Surrogate-model predictions

crystal  space group  theory  G-modulus [GPa]
Bi24CrSb7Se48  Pca21, orthorhombic  ML-r²SCAN+rVV10  15
Dy3Y2Mg2Al3Si5  P21, monoclinic  ML-r2SCAN meta-GGA  60
MgAl2SbAsSe4  P3m1, trigonal  ML-r²SCAN+rVV10  17
NaGaAs4  Pnma, orthorhombic  ML-r2SCAN meta-GGA  22
La2Pt2PO2Se  P4mm  ML-r2SCAN meta-GGA  42
Mg2In2Sb2As2Se13  Pm, monoclinic  ML-r²SCAN+rVV10  15
Rb2Bi2Mo21S27  P-3, trigonal  ML-r2SCAN meta-GGA  22
Ru2Co3Ga  P-3m1, trigonal  ML-DFT (PBEsol)  101
Hf2TeSe3I4  P-1, triclinic  ML-r²SCAN+rVV10  11
Ca5Mg12Sb15Se8  P4/mmm, tetragonal  ML-r2SCAN meta-GGA  24
Ga10Sb3As4P3  P-1, triclinic  ML-r2SCAN meta-GGA  44
Zn3EuO4  P4/mmm  ML-r2SCAN meta-GGA  54
Ir5Al  P-3m1, trigonal  ML-r2SCAN meta-GGA  164
Pr2SnPd2Se8  Cc, monoclinic  ML-r2SCAN meta-GGA  19
Co3NiPtRh5  C2221, orthorhombic  ML-r2SCAN meta-GGA  104
Ir2VO7  P2/c, monoclinic  ML-r²SCAN+rVV10  93
Na3HTe  Pm-3m  ML-r2SCAN meta-GGA  20
VAsSe  P-3m1  ML-r2SCAN meta-GGA  23
LaZn3Ge  I4mm  ML-DFT (PBEsol)  53
CrAs3O9  P-6c2  ML-r²SCAN+U  29
Zr3Ga2ON  P2/m  ML-r2SCAN meta-GGA  81
Ti5Co6In  Cmmm, orthorhombic  ML-r2SCAN meta-GGA  94
La2ScTi2  P4/mbm, tetragonal  ML-r2SCAN meta-GGA  22
Sc2Rh3Ga  R-3m, rhombohedral  ML-r2SCAN meta-GGA  60
Ca2PdTiAl2  Pmc21, orthorhombic  ML-r2SCAN meta-GGA  30
Li6Bi2O7  P21/c, monoclinic  ML-r2SCAN meta-GGA  46
Sc8NbN9  I4/mmm, tetragonal  ML-r2SCAN meta-GGA  178
Ca2GaSbP4  Pc, monoclinic  ML-r²SCAN+rVV10  16
Cu2Zn5  C2/c, monoclinic  ML-r2SCAN meta-GGA  44
AsZrN  Pmmn, orthorhombic  ML-r2SCAN meta-GGA  46
Ti4MnIn5  P4/mmm, tetragonal  ML-r2SCAN meta-GGA  56
Al2Co3Hg5Te10S  I4/m  ML-r2SCAN meta-GGA  16